Compound	Symmetry	System	Method	Ionisation energy [eV]
ScMoO4Cl	No. 126	(100) surface, from the bulk band edges	ML-hybrid DFT (HSE06)	9.4
CaTlAlS4	No. 166	(0001) surface, from the bulk band edges	ML-DFT (r2SCAN)	6.4
K6Zr2O7	No. 14	(001) surface, from the bulk band edges	ML-DFT (r2SCAN)	4.0
RaZrGeO5	No. 15	(100) surface, from the bulk band edges	ML-hybrid DFT (HSE06)	6.9